1. Ca2Mg(BO3)2 (space group R-3m), (01-15) surface, from the bulk band edges: ML-HSE06 ionization energy 6.3 eV